ML-HSE06 gives ZrCuZn$_3$ (space group P2$_1$/m) an estimated electronic band gap of 0.00 eV.
ML-r2SCAN+rVV10 predicts that hexagonal BaAg$_5$ (0001) on top of rutile-type RuO$_2$ (110) (remark: this method failed a lab check) has a work per unit area to separate the interface into two free surfaces of 1.98 J/m^2.
ML-r2SCAN+U predicts that a (210)-oriented surface of CuFeAlO$_4$ (space group P4$_1$22) has an E$_{vac}$ − E$_{VBM}$ of 5.80 eV.
ML-r2SCAN+rVV10 gives amorphous 78TiO$_2$·10.4Al$_2$O$_3$·7.9Bi$_2$O$_3$·3.7Nb$_2$O$_5$ (remark: a learned potential made the glass) a per-atom formation energy of -3.05 eV atom⁻¹.
ML-r²SCAN predicts that LaY$_3$Ag$_4$ (space group I2$_1$2$_1$2$_1$) has an estimated electronic band gap of 0.00 eV.
ML-HSE06 + SOC predicts that the Zn$_{0.3125}$Mg$_{0.6875}$Te–Hg$_{0.625}$Zn$_{0.375}$Te heterointerface, pseudomorphic on CdTe(001) (remark: this method failed a lab check) has a valence band offset E$_v$(Zn$_{0.3125}$Mg$_{0.6875}$Te) − E$_v$(Hg$_{0.625}$Zn$_{0.375}$Te) of -0.76 eV.
an ML model of a learned potential predicts that a-Si$_{28}$Sb$_{11}$Se$_{61}$ has a mass density ρ$_m$ of 3.52 g/cc.
ML-r2SCANh predicts that Pb$_2$O$_2$ (space group P6$_3$/mmc) (remark: without LO-TO splitting) has a top zone-centre optical mode of 454 cm⁻¹.
ML-HSE06 + SOC predicts that the Ge–Si$_{0.875}$Ge$_{0.125}$ heterointerface, pseudomorphic on Si(001) (remark: this method failed a lab check) has a valence band offset E$_v$(Ge) − E$_v$(Si$_{0.875}$Ge$_{0.125}$) of 0.93 eV.
ML-r²SCAN predicts that a neutral Ir vacancy in Ir19Al17Si25 (space group Imm2) (Ir-rich) has an E$_f$ of 0.24 eV.
ML-DD-RSH-CAM with spin-orbit coupling gives MnIn3Te3PS14 (space group R3) an estimated electronic band gap of 1.80 eV.
ML-r²SCAN predicts that Cu$_3$Si$_3$Sn$_2$Te$_2$ (space group I4$_1$/amd) (remark: without LO-TO splitting) has a top zone-centre optical mode of 408 cm⁻¹.